According to ML-r²SCAN, the C_Ti–Ti_C double antisite in C1 Mg1 Ti2 Zr1 [P4/mmm, #123] (charge: 0) has an antisite pair formation energy (nearby sites) of 7.30 eV.